Within ML-r²SCAN, Au₆AgMn₂ (space group C2/m) is found to have a unscreened plasma energy of free electrons of 5.35 eV.